formula  method  remark  formation energy [eV per atom]
amorphous Sc₀.₅₁Si₀.₄₄Ti₀.₀₅O₁.₇₅  ML-r2SCAN meta-GGA  a learned potential made the glass  -3.29